MgZrO3 (magnesium zirconium trioxide) [R3c, #161] / ML-r2SCAN, quasi-harmonic to first order / r²SCAN orientation-averaged coefficient of linear thermal expansion at room temperature: 7.5 10⁻⁶/K
BaNbRu2(110) slab [Fm-3m, #225] / ML-r2SCAN+rVV10 / vacuum work function: 2.81 eV
Mn3Co8Tc(210) slab [F-43m, #216] / ML-r2SCAN+rVV10 / surface formation energy: 2.78 J/m2
Ba3Sr6Ca2 [C2/m, #12] / ML-r²SCAN / formation energy: 0.03 eV atom⁻¹
C6H4N10S2Mg [C2/c, #15] / ML-HSE / predicted band gap E_g: 3.88 eV
AlGeTe [R-3m, #166] / ML-r²SCAN / predicted band gap E_g: 0.96 eV
LaPt2/CdS(10-10) / ML-r²SCAN / interfacial energy: -0.45 J/m2
LaZr4Mg5 [Fmm2, #42] / ML-GGA-PBEsol / electrical resistivity at 300 K: 76 uOhm cm
amorphous Sb33As16Se42S9 / ML-r2SCAN+rVV10 (remark: a learned potential made the glass) / density (d): 4.97 g/cm³
Ba9As49Se42 glass / ML-r2SCAN+rVV10 (remark: a learned potential made the glass) / formation energy per atom (E_form): -0.23 eV atom⁻¹
amorphous Ge91Zr9 oxide / ML-r2SCAN+rVV10 (remark: a learned potential made the glass) / density (d): 3.74 g/cm³
Hf27Sc26RuP54 [P-1, #2] / ML-r²SCAN / predicted band gap E_g: 0.00 eV
N2VB6 [P4_1, #76] / ML-r²SCAN / K_0: 273 GPa
Zr3Ru/a-Al2O3 / ML-r²SCAN (remark: a learned potential made the glass) / rigid work of separation: 3.35 J/m2
Fd-3m YRh2(111) on P3121 BiPO4(10-10) / ML-r2SCAN+rVV10 (remark: this method failed a lab check) / interfacial work of separation: 2.47 J/m2
Cs4Te3SeS2 [Amm2, #38] / ML-r2SCAN+rVV10 / K_0: 16.7 GPa